Machine-learning estimates for known or invented materials (not simulated directly)

When Pt4Si (P4/nmm) is calculated with ML-r2SCAN meta-GGA, the bulk modulus is 245 GPa.

When Li6SmPS7 (P1) is calculated with ML-r2SCANh (remark: 4f levels left out), the predicted band gap is 3.12 eV.

We ran ML-HSE06 hybrid DFT on O-site C (C_O) in ZrO2 (P21/c) (remark: further charges may be stable) and found that its transition level above valence band (0/-1) is 3.17 eV.

When Cmc21 Rb2Se3(110) on R3m InGaZnO4(11-20) is calculated with ML-r2SCAN+rVV10 (remark: this method failed a lab check), the work of separation is 0.54 J/m².

When PaIn3 (P63/mmc) is calculated with ML-r2SCAN meta-GGA, the predicted band gap is 0.00 eV.

We ran ML-HSE06 with spin–orbit coupling on an In0.375Ga0.625N/GaN heterostructure, coherently strained to (0001)-oriented AlN (remark: this method failed a lab check) and found that its hole barrier from the first layer into the second is 0.49 eV.

When C26H28N6O4S2(010) (P-1) is calculated with ML-r2SCAN+rVV10, the ionization potential is 5.03 eV.

When AgLaO2 (P21/m) is calculated with ML-r2SCAN and r2SCAN+rVV10, the electronic permittivity is 4.63.